{"formula": "yttrium cadmium sulfide (Y2CdS4)", "sg": "No. 119", "xc": "ML-DFT-HSE06", "high-frequency dielectric constant ε∞": 5.72}
{"formula": "KNbO3/Sr0.5Pb0.5Hf0.5Ti0.5O3 on K0.5Ag0.5NbO3(001)", "xc": "an ML model of a dielectric-dependent hybrid + SOC", "remark": "this method failed a lab check", "valence-band edge of KNbO3 above that of Sr0.5Pb0.5Hf0.5Ti0.5O3 [eV]": -0.93}
{"formula": "ZnSnAsP", "sg": "No. 24", "case": "gallium substitutional on tin", "xc": "ML-r2SCAN with HSE06 band edges", "remark": "further charges may be stable", "(0/+) level relative to the valence band maximum [eV]": 0.01}
{"formula": "Sc6Sb3As2Te", "sg": "No. 12", "xc": "ML-DFT-r2SCAN", "room-temperature resistivity [μΩ-cm]": 21.4}
{"formula": "sodium europium zinc antimonide (Na2EuZnSb2)", "sg": "No. 26", "xc": "ML-DFT-r2SCAN", "average linear thermal expansion coefficient at room temperature [10⁻⁶/K]": 21.7}
{"formula": "glassy InGeS (atomic ratio In:Ge:S = 11:52:37)", "xc": "ML-r2SCAN+rVV10", "remark": "a learned potential made the glass", "formation energy [eV atom⁻¹]": -0.14}
{"formula": "vanadium selenide (V3Se4)", "sg": "No. 65", "xc": "ML-r2SCAN+rVV10", "estimated band gap Eg [eV]": 0.00}
{"formula": "Th5CN4", "sg": "R-3m", "xc": "ML-DFT-r2SCAN", "shear modulus [GPa]": 88}